Estimated by a model fitted to DFT

formula & theory & work of separation W_sep [J/m²] \\
\hline
cobalt(II) fluoride (100) with a perovskite calcium stannate (001) overlayer & surrogate r2SCAN+rVV10 & 2.06 \\
tantalum hemicarbide (0001) with a titanium trialuminide (001) overlayer & surrogate r2SCAN+rVV10 & 4.8 \\